Machine-learning estimates, not calculations

Cu(100) [Fm-3m]/LuS(100) [Fm-3m] interface by ML-estimated r2SCAN+rVV10 => ideal work of separation 1.84 J m⁻²
Fm-3m Rh(110) on Pm-3m ZrRh3(110) by ML-estimated r2SCAN+rVV10 => ideal work of separation 5.76 J m⁻²
P63/mmc Er(0001) on Fd-3m Ti2C(111) by ML-estimated r2SCAN+rVV10 => ideal work of separation 3.64 J m⁻²
Im-3m Mo(100) on Fm-3m HoS(100) by ML-estimated r2SCAN+rVV10 => ideal work of separation 2.37 J m⁻²
LaAlO3(110) [Pm-3m]/CoAsS(010) [Pca21] interface by ML-estimated r2SCAN+rVV10 => ideal work of separation 0.89 J m⁻²
P-6m2 LiPd(10-10) on Pm-3m PrMg(100) by ML-estimated r2SCAN+rVV10 => ideal work of separation 2.78 J m⁻²
Cd(0001) [P63/mmc]/YAlO3(110) [Pnma] interface by ML-estimated r2SCAN+rVV10 (remark: this method failed a lab check: work of separation) => ideal work of separation 0.68 J m⁻²
PbClF(001) [P4/nmm]/CuAlO2(01-12) [R-3m] interface by ML-estimated r2SCAN+rVV10 => ideal work of separation 0.46 J m⁻²
YB2(10−11) (aluminium diboride type)/V(110) interface by ML-estimated r2SCAN+rVV10 (remark: this method has passed no lab check, and failed one on pairs that react) => ideal work of separation 3.74 J m⁻²
LaRu2(111) [Fd-3m]/ThNi2(10-11) [P6/mmm] interface by ML-estimated r2SCAN+rVV10 => ideal work of separation 2.75 J m⁻²
TaS2(0001) [P63/mmc]/BN(0001) [P63/mmc] interface by ML-estimated r2SCAN+rVV10 (remark: this method failed a lab check: work of separation) => ideal work of separation 0.38 J m⁻²
MgTe2(100) [Pa-3]/Cs2PtCl6(100) [Fm-3m] interface by ML-estimated r2SCAN+rVV10 => ideal work of separation 0.16 J m⁻²